Properties predicted by machine learning for real and hypothetical materials:

We ran ML-r²SCAN+rVV10 on KAlSi2S6 [No. 140] and found that its enthalpy of formation is -1.07 eV per atom.
When Ta6Nb5Ir [No. 71] is calculated with ML-DFT (r2SCAN), the enthalpy of formation is -0.17 eV per atom.